Properties predicted by machine learning for real and hypothetical materials (not first-principles results)

| Compound | Symmetry | System | Theory | Remark | Result |
|---|---|---|---|---|---|
| Ru(0001)/monolayer WS2 contact | - | - | ML-r2SCAN+rVV10 | - | unrelaxed work of separation 1.48 J/m² |
| As1 Ba1 F2 Fe1 O4 | P2_1/c, no. 14 | - | ML-r2SCAN+U | - | estimated band gap 2.78 eV |
| Au6 Cu5(510) surface | Immm, no. 71 | - | ML-DFT-LDA | - | work function 5.26 eV |
| Fe1 La2 Ni7 O13 Zn1 | P3, no. 143 | - | ML-r2SCAN+U | - | mean electron mass 6.0 electron masses |
| Ba2TaInS6 | C2/m | - | ML-r2SCAN meta-GGA | - | hole mass 1.07 m_e |
| Cs1 Hf4 N1 O7 | Pm, no. 6 | Cs diffusing interstitially, ion charge: 2, path: the easiest | ML-r2SCAN on a learned potential's paths | - | migration barrier 0.81 eV |
| As1 Ca2 O7 P1(01-15) surface | R3, no. 146 | from the bulk band edges | ML-HSE06 hybrid DFT | - | ionization potential 8.27 eV |
| amorphous 57.1SiO2–24.2B2O3–18.6GeO2 (mol%) | - | - | ML-r2SCAN with HSE06's shift | a learned potential made the glass; this method failed a lab check | estimated Tauc gap 6.54 eV |